Properties predicted by machine learning for real and hypothetical materials

[ML-r²SCAN] Ag5S4 [#87]: phonon contribution to the Helmholtz free energy (T = 50 K) = 24.3 meV atom⁻¹
[ML-r²SCAN] CoGe4 [#152]: phonon contribution to the Helmholtz free energy (T = 50 K) = 30.8 meV atom⁻¹
[ML-r²SCAN] Na4Zn(NH2)6 [#2]: phonon contribution to the Helmholtz free energy (T = 50 K) = 181.9 meV atom⁻¹
[ML-r2SCAN+rVV10] HgPtCl6 [#163]: phonon contribution to the Helmholtz free energy (T = 50 K) = 31.3 meV atom⁻¹
[ML-r²SCAN] CsGa4Ag5Se7S2 [#4]: phonon contribution to the Helmholtz free energy (T = 50 K) = 23.9 meV atom⁻¹
[ML-r2SCAN+U] BaZnTiF7 [P21/c]: phonon contribution to the Helmholtz free energy (T = 50 K) = 46.6 meV atom⁻¹
[ML-r2SCAN+rVV10] Ca2B3MoAsSe5 [#206]: phonon contribution to the Helmholtz free energy (T = 50 K) = 49.1 meV atom⁻¹
[ML-r²SCAN] Hf4FeP [#124]: phonon contribution to the Helmholtz free energy (T = 50 K) = 27.1 meV atom⁻¹